ML estimates for possibly hypothetical materials:

Crystal, Symmetry, Case, Functional, Remark, Result
Ba3(BO3)N(11-24) slab, P63/mmc, from the bulk band edges, ML-r²SCAN, -, ionization potential 1.9 eV
UTe2Br2, C2/m, -, ML-r2SCAN+rVV10, -, energy of formation -1.1 eV per atom
Ca3Sn2O7, Cmc21, "F on O's site, in the growth that favours it most", ML-r2SCAN with HSE06 band edges, further charges may be stable, formation energy with Fermi level in mid gap -0.3 eV
amorphous Zr61Fe29Ta10, -, -, ML-r²SCAN, a learned potential made the glass, density 7.8 g/cm³
BaTeO3, R3c, -, ML-r²SCAN, -, hole mass 1.1 m_e
Ge2SiO6, P42/mnm, -, ML-r²SCAN, -, shear modulus 175 GPa
In2Si2Ag6B6O19, P-1, -, ML-HSE06, -, predicted band gap 2.9 eV
Ti3Nb2ScP4, Amm2, (122) surface, ML-RPBE, -, adsorption energy of OH by RPBE -2.0 eV
Ta8V8O23, P1, -, ML-G0W0 with spin-orbit coupling, -, predicted band gap 0.9 eV
"largely disordered Tl3Ir in contact with a-Al2O3, with 4.5 O/nm² at the interface", -, -, ML-r²SCAN, a learned potential made the glass, unrelaxed work of separation 1.8 J/m²
Cl4P2Se3, C2/m, "vacant P site, in the growth that favours it most", ML-r2SCAN+rVV10 with HSE06 band edges, further charges may be stable, formation energy with Fermi level in mid gap 1.4 eV
Sc3Ir4Ru(001) slab, P4/mmm, -, ML-RPBE, -, adsorption energy of O by RPBE -1.0 eV